Surrogate-model predictions

We ran ML-predicted r²SCAN+rVV10 on cubic K2PtCl6(110) on top of orthorhombic Sr2Nb2O7(010) and found that its ideal work of separation is 0.2 J/m^2.

When cubic LaN(100) on top of orthorhombic Ta3N5(110) is calculated with ML-predicted r²SCAN+rVV10, the ideal work of separation is 1.4 J/m^2.

When cubic ZrO2(110) on top of cubic AlAs(110) is calculated with ML-predicted r²SCAN+rVV10, the ideal work of separation is 1.3 J/m^2.

When hexagonal Mg(0001) on top of hexagonal Si3N4(10-10) is calculated with ML-predicted r²SCAN+rVV10 (remark: this method failed a lab check: work of separation), the ideal work of separation is 2.4 J/m^2.

We ran ML-predicted r²SCAN+rVV10 on cubic Ba2MgWO6(100) on top of tetragonal AlGaAs2(001) [zincblende (100)] and found that its ideal work of separation is 1.5 J/m^2.

We ran ML-predicted r²SCAN+rVV10 on orthorhombic Ag3Sn(001) on top of cubic YH2(111) and found that its ideal work of separation is 1.4 J/m^2.

We ran ML-predicted r²SCAN+rVV10 on Pm-3m Ti3AlC(100) on I41md NbP(001) and found that its ideal work of separation is 4 J/m^2.

When cubic TaC(100) on top of orthorhombic K2PtS2(001) is calculated with ML-predicted r²SCAN+rVV10 (remark: this method failed a lab check: work of separation), the ideal work of separation is 0.4 J/m^2.

When hexagonal NbAu2(10-10) on top of pyrochlore Bi2Ru2O7(111) is calculated with ML-predicted r²SCAN+rVV10, the ideal work of separation is 4.1 J/m^2.

When rhombohedral NdAlO3(10-14) on top of rhombohedral LaAlO3(10-14) is calculated with ML-predicted r²SCAN+rVV10, the ideal work of separation is 3.7 J/m^2.

We ran ML-predicted r²SCAN+rVV10 on cubic TaIr3(100) on top of orthorhombic Sr2Ge(010) (remark: this method failed a lab check: work of separation) and found that its ideal work of separation is 3.1 J/m^2.

We ran ML-predicted r²SCAN+rVV10 on Pnnm NiSb2(010) on Fdd2 Ba3P4(010) (remark: this method failed a lab check: work of separation) and found that its ideal work of separation is 0.9 J/m^2.

We ran ML-predicted r²SCAN+rVV10 on MAX-phase Ti2GaN(0001) on top of cubic Co2MnSi(211) and found that its ideal work of separation is 4.7 J/m^2.

When orthorhombic Pd2B(101) on top of TaN(11-20) (P-6m2) is calculated with ML-predicted r²SCAN+rVV10, the ideal work of separation is 3.9 J/m^2.

We ran ML-predicted r²SCAN+rVV10 on rhombohedral Ti5Al2C3(0001) on top of hexagonal Ru(0001) and found that its ideal work of separation is 5.5 J/m^2.

We ran ML-predicted r²SCAN+rVV10 on orthorhombic CuTe(001) on top of tetragonal Ba2PbO4(001) (remark: this method failed a lab check: work of separation) and found that its ideal work of separation is 0.3 J/m^2.

We ran ML-predicted r²SCAN+rVV10 on Fm-3m MnO(100) on Fm-3m BaTe(100) and found that its ideal work of separation is 0.6 J/m^2.

When L12 ScRh3(100) on top of trigonal Ta2C(10-10) is calculated with ML-predicted r²SCAN+rVV10, the ideal work of separation is 6.3 J/m^2.

When Ir(001) on OsO2(101) (rutile structure) is calculated with ML-predicted r²SCAN+rVV10 (remark: this method has passed no lab check, and failed one on pairs that react), the ideal work of separation is 3.2 J/m^2.

We ran ML-predicted r²SCAN+rVV10 on AuCu3-type TmIn3(110) on top of perovskite YCrO3(001) (remark: this method failed a lab check: work of separation) and found that its ideal work of separation is 1.8 J/m^2.

We ran ML-predicted r²SCAN+rVV10 on fcc Pt(100) on top of orthorhombic SiSe2(100) (remark: this method failed a lab check: work of separation) and found that its ideal work of separation is 1.9 J/m^2.

When R-3c Ni3C(01-12) on Cmc21 WP2(010) is calculated with ML-predicted r²SCAN+rVV10, the ideal work of separation is 3.3 J/m^2.

We ran ML-predicted r²SCAN+rVV10 on R-3m AgScO2(01-12) on Pnma YF3(010) and found that its ideal work of separation is 0.9 J/m^2.

When α-CdP2(010) on top of orthorhombic SrCO3(101) is calculated with ML-predicted r²SCAN+rVV10, the ideal work of separation is 0.6 J/m^2.

We ran ML-predicted r²SCAN+rVV10 on Pm-3m TmTl(110) on Fd-3m Gd2Sn2O7(110) (remark: this method failed a lab check: work of separation) and found that its ideal work of separation is 2.3 J/m^2.

When cubic ScSb(100) on top of half-Heusler YPtSb(100) is calculated with ML-predicted r²SCAN+rVV10 (remark: this method failed a lab check: work of separation), the ideal work of separation is 1.5 J/m^2.

We ran ML-predicted r²SCAN+rVV10 on Fd-3m MgCu2(110) on Pm-3m BaSnO3(110) (remark: this method failed a lab check: work of separation) and found that its ideal work of separation is 2.1 J/m^2.

When fcc Ni(111) on top of cubic Cs2PbCl6(111) is calculated with ML-predicted r²SCAN+rVV10 (remark: this method failed a lab check: work of separation), the ideal work of separation is 1.6 J/m^2.

When CsCl-type NdHg(111) on top of L12 HfIr3(111) is calculated with ML-predicted r²SCAN+rVV10, the ideal work of separation is 3.4 J/m^2.

We ran ML-predicted r²SCAN+rVV10 on Pm-3m HoTl(110) on P63/mmc Ti2AlC(0001) and found that its ideal work of separation is 3 J/m^2.

When hexagonal Hf5Ge3(0001) on top of cubic YbHg(111) is calculated with ML-predicted r²SCAN+rVV10, the ideal work of separation is 2.3 J/m^2.

We ran ML-predicted r²SCAN+rVV10 on P63/mmc NiSb(0001) on P63/mmc Ru(0001) and found that its ideal work of separation is 3.8 J/m^2.